Estimates for ideal, clean interfaces

[surrogate r2SCAN+rVV10] hexagonal YbSi2(10-11) on top of monoclinic MoO2(10-1): interface separation energy = 1.7 J m-2
[surrogate r2SCAN+rVV10] hexagonal MoP(10-11) on top of cubic NiSi2(110): interface separation energy = 2.88 J m-2
[surrogate r2SCAN+rVV10] hexagonal Nb2GaC(0001) on top of rhombohedral Pt3Te4(0001): interface separation energy = 2.67 J m-2
[surrogate r2SCAN+rVV10] P63/mmc Tc(0001) on Fdd2 Sr3As4(010) (remark: this method failed a lab check: work of separation): interface separation energy = 2.15 J m-2